Crystal  Space group  System  Functional  Remark  Result
SrCaLuInTe4  No. 10  (10-2) facet  ML-r2SCAN+rVV10  -  surface energy 0.46 J/m^2
amorphous Ge86Si14 oxide  -  -  ML-DFT (r2SCAN)  a learned potential made the glass  static k value 5.30
palladium containing dissolved arsenic at 750 kelvin  -  -  ML-DFT (r2SCAN)  -  grain boundary segregation free energy -0.64 eV
VNi3 on GaP(110)  -  -  ML-DFT (r2SCAN)  -  interface energy 0.71 J/m^2